# A fitted model's guesses for known or invented materials (not first-principles results)

crystal & space group & case & theory & lattice thermal diffusivity [mm²/s] \\
\hline
calcium lanthanum sulfide & #122 & at 300 K & ML-r²SCAN & 1.04 \\
TlSmW2O8 & C2/c & at 300 K & ML-r²SCAN & 0.81 \\
CaAlSnH & P3m1 & at 300 K & ML-r²SCAN & 3.20 \\
F8 Ni1 Sb2 & #14 & at 300 K & ML-r²SCAN & 0.50 \\